Surrogate-model predictions

ML-r²SCAN run on RbIn₂Bi₄O₁₄ (Pnma) finished: shear modulus = 49 GPa
ML-r²SCAN run on LaAlSb₂ (Pnma) finished: shear modulus = 32 GPa